crystal & space group & theory & daylight transmission at 10 nm thickness [%] \\
\hline
Ti3Ga4Ni5Pt7 & P4/mmm & ML-DFT (r2SCAN) & 14.5 \\